According to ML-DFT-r2SCAN, LuAgTe2 (P212121, #19) (T/K = 300) has a wave-like tunneling share of κ_L in percent of 23.